Neural-network predictions for possibly hypothetical materials (not simulated directly)

formula, symmetry, system, theory, remark, result
tristrontium tungstate, #148, La_Sr, ML-HSE06, further charges may be stable, transition level ε(0/+) measured from the VBM 3.9 eV
K0.5Na0.5TaO3/PbHf0.25Ti0.75O3 on LSAT(001), -, -, an ML model of a dielectric-dependent hybrid + SOC, this method failed a lab check, conduction band offset Ec(PbHf0.25Ti0.75O3) − Ec(K0.5Na0.5TaO3) -0.3 eV
junction between β-Ga0.5Al1.5O3 and β-AlLu0.5Sc0.5O3 (substrate: β-Ga2O3(010)), -, -, an ML model of a dielectric-dependent hybrid + SOC, this method failed a lab check, conduction band offset Ec(β-AlSc0.5Lu0.5O3) − Ec(β-Al1.5Ga0.5O3) 0.5 eV
Pd3Pr2Ge5, #139, -, ML-r²SCAN, -, ρ(300 K) 46 μΩ cm
La4Re6O19, I23, -, ML-r2SCAN+rVV10, -, heat of formation -2.5 eV atom⁻¹
KLaN4H8, #15, -, ML-r²SCAN, -, hole effective mass 5 m₀
a-Ag43Te57, -, -, ML-r2SCAN+rVV10, a learned potential made the glass, density (d) 7.3 g/cm3
NaC2H, #57, "Na–C antisite pair, charge: 0", ML-r²SCAN, -, swap energy ΔE_swap for two nearby atoms 5.0 eV
a-Al0.72Ge0.28O1.428N0.141, -, -, ML-r²SCAN, a learned potential made the glass, formation energy per atom -2.6 eV atom⁻¹
CrMg3SbO7, #9, -, ML-r2SCAN+U, -, conduction-band effective mass 0.6 m₀
InCsTe2, #140, -, ML-r2SCAN and r2SCAN+rVV10, -, high-frequency dielectric constant 6.1
bilayer of SnBi2Se4, -, -, ML-r2SCAN+rVV10, this method failed a lab check, energy per unit area required to separate the layers 0.30 J m⁻²
GaPdCa2, #160, "Ga–Pd antisite pair, charge: 0", ML-r2SCAN+rVV10, -, swap energy ΔE_swap for two nearby atoms 0.3 eV
CdIn2SnN4, Cmm2, (001) surface, ML-r2SCAN+rVV10, -, VBM depth below vacuum 5.0 eV
Al3BC3, #165, -, ML-r²SCAN, -, B0 158 GPa
junction between AgTaO3 and Sr0.5Ba0.5GeO3 (substrate: PrScO3(001)), -, -, an ML model of a dielectric-dependent hybrid + SOC, this method failed a lab check, conduction band offset Ec(Ba0.5Sr0.5GeO3) − Ec(AgTaO3) -1.9 eV
a-Ga52Se48, -, -, ML-r²SCAN, a learned potential made the glass, static relative permittivity 13
La2AuInSe5, Cmc21, -, ML-r2SCAN+rVV10, -, conduction-band effective mass 0.28 m₀
junction between GaSb and InP0.125As0.875 (substrate: GaSb(110)), -, -, ML-HSE06 + SOC, this method failed a lab check, conduction band offset Ec(InAs0.875P0.125) − Ec(GaSb) -0.9 eV
Zn2GeSiP4, I-4, "B on Si's site, in the growth that favours it most", ML-r2SCAN with HSE06 band edges, further charges may be stable, defect formation energy E^f for a mid-gap Fermi level 0.7 eV
a-Se43Ge57, -, -, ML-r2SCAN+rVV10, a learned potential made the glass, density (d) 4.8 g/cm3
NpBi2Na3Te6, #12, (2 0 -1) surface plane, ML-r2SCAN+rVV10, -, surface energy per unit area 0.4 J m⁻²
Ba3Sr2Pt2, C2/m, -, ML-r²SCAN, -, free-carrier plasma frequency 2.0 eV
Y3LaC3, #161, -, ML-HSEsol, -, static dielectric constant ε0 70
amorphous Ti44Cu30B26 alloy, -, -, ML-r²SCAN, a learned potential made the glass, formation energy per atom -0.2 eV atom⁻¹
NH4YbP2O7, P21/c, interstitial O, ML-r2SCAN with HSE06 band edges, further charges may be stable, transition level ε(0/+) measured from the VBM 1.4 eV
β-Ga2O3 (001)/PtSn interface, -, -, ML-r²SCAN, -, interface energy per unit area 1.5 J m⁻²
junction between AlAs and In0.125Al0.3125Ga0.5625As0.5625Sb0.4375 (substrate: GaSb(001)), -, -, ML-HSE06 + SOC, this method failed a lab check, conduction band offset Ec(In0.125Al0.3125Ga0.5625As0.5625Sb0.4375) − Ec(AlAs) 0.0 eV
tungsten(VI) oxide, #14, "H_i, in the growth environment that most promotes this defect", ML-r2SCAN with HSE06 band edges, further charges may be stable, defect formation energy E^f for a mid-gap Fermi level -1.0 eV
amorphous 71.8SiO2–24.4Al2O3–3.8P2O5 (mol%), -, -, ML-r2SCAN+rVV10, a learned potential made the glass, modulus of elasticity 78 GPa
Ta3Tl, Pm-3n, -, ML-GGA-PBEsol, -, shear modulus μ 39 GPa
junction between KNbO3 and Ba0.5Ca0.5Sn0.25Ge0.75O3 (substrate: NaTa0.25Nb0.75O3(001)), -, -, an ML model of a dielectric-dependent hybrid + SOC, this method failed a lab check, valence band offset Ev(KNbO3) − Ev(Ba0.5Ca0.5Sn0.25Ge0.75O3) 0.0 eV